Provenance: each value below was estimated by a machine-learned model emulating the named method, and none was calculated or measured. Some random noise has been added.

Entry for a defect pair in Ge with a single Cu interstitial next to a single Li interstitial: ML-predicted HSE06 complex binding energy (sum of the two neutral formation energies minus that of the neutral pair) = about 0.8 eV.
For the sequential binding energy (energy with which the preformed neutral cluster holds one further neutral interstitial) of a vacancy with three B on neighbouring lattice sites in silicon after capturing interstitial Zn, ML-predicted HSE06 yields 4.63 eV.
The predicted interstitial trapping energy (energy before capture minus energy after, neutral charge states throughout) for an extra Li atom between lattice sites trapped by a vacancy whose nearest neighbours include four Te in Ge, using ML-predicted HSE06, is 0.4 eV.
For a system consisting of Ge with Fe on the Ge sublattice sitting right next to O on the Ge sublattice, the ML-predicted HSE06 pair stabilization energy (energy saved by combining two neutral defects into a neutral complex) is 1.5 eV.
